crystal	space group	functional	result
film of Ir2Si (010) on Ba3V2O8 (01-12)	-	ML-r²SCAN+rVV10	interfacial dipole energy 2.25 eV
intermetallic TiTa11	Cmmm	ML-DFT-r2SCAN	second-order elastic constant C44 56.0 GPa
intermetallic ZnRhIr2	I-4m2	ML-DFT-r2SCAN	Young's modulus of elasticity 326 GPa
BY	C2/m	ML-r²SCAN+rVV10	crystal density 4.59 g/cc